Machine-learning estimates for possibly hypothetical materials (not simulated directly).

LiBaBO3 [P21/c] | ML-r2SCAN | C66 35.5 GPa
Mg₅Ga₅Be₂ [C2/m] | ML-r2SCAN | C66 29.2 GPa
Ca₃HfSn₂N₆ [C2/m] | ML-r2SCAN | C66 121.1 GPa
Sn₅Te₄Se [Pmmm] | ML-r2SCAN+rVV10 | C66 39.2 GPa
Sr₄LaY₄Ga₃Sn₁₅ [P4/nmm] | ML-r2SCAN | C66 36.0 GPa
Yb₆Zn₂Ga₄Ge₃ [P4/mbm] | ML-r2SCAN | C66 50.2 GPa
C₁₀H₁₂CdN₄O₄ [P-1] | ML-r2SCAN+rVV10 | C66 8.6 GPa
C₆H₈O₆Ce [P-1] | ML-r2SCAN+rVV10 | C66 10.4 GPa
ZnMnPoS₄ [Imma] | ML-r2SCAN | C66 15.3 GPa
Tl(H₂TaO₄)(HTaO₄) [P2₁/c] | ML-r2SCAN | C66 25.0 GPa
ZrAuSn [Pnma] | ML-r2SCAN | C66 51.5 GPa
Ba₂I₂SnBi₄ [C2/m] | ML-r2SCAN+rVV10 | C66 11.5 GPa
CaSb₂F₈ [C2/m] | ML-r2SCAN+rVV10 | C66 11.3 GPa
Li₂GaAlSe₂S₂ [C2] | ML-r2SCAN | C66 24.5 GPa
Sr₂MgSn₃Al₄ [P-4m2] | ML-r2SCAN | C66 18.1 GPa
YSn₂Pb₂O₉ [P1] | ML-r2SCAN | C66 67.9 GPa
Zr₃VO [P4/mmm] | ML-r2SCAN | C66 70.1 GPa
Zr2GeSn3 [Amm2] | ML-r2SCAN | C66 88.8 GPa
LuRu2O4 [C2/m] | ML-r2SCAN+U | C66 69.3 GPa
AlGa₆CuRu₃Au₆ [F222] | ML-r2SCAN | C66 55.1 GPa
SrPtNiIn₅ [Imm2] | ML-r2SCAN | C66 44.0 GPa
Ca₂AuSn [P4/mmm] | ML-r2SCAN | C66 29.9 GPa
Be3Nb3Si4 [Amm2] | ML-r2SCAN | C66 150.1 GPa
Cu5Zn4In [Pm] | ML-r2SCAN | C66 57.2 GPa